Ta2HfC3 (Immm) by ML-DFT (r2SCAN) => plasma frequency 6.91 eV
NaTl2Se3 (C2/c) by ML-r2SCAN+rVV10 => plasma frequency 2.54 eV
Cr2Al9In3 (Immm) by ML-DFT (r2SCAN) => plasma frequency 3.54 eV
Cu6RhV2 (C2/m) by ML-DFT (r2SCAN) => plasma frequency 2.64 eV
Co15CrGe6Sn (P4/mmm) by ML-DFT (r2SCAN) => plasma frequency 2.88 eV
BLaLiPd6 (P42/mmc) by ML-DFT (r2SCAN) => plasma frequency 3.78 eV
Au3Ca2Sr (P4/mmm) by ML-DFT (r2SCAN) => plasma frequency 5.79 eV
rhodium ditelluride (Cmmm) by ML-DFT (r2SCAN) => plasma frequency 3.82 eV